Estimates from a network trained on simulations (not first-principles results)

amorphous Al15Ge5Te80; ML-r2SCAN+rVV10 (remark: a learned potential made the glass); mean coordination 2.7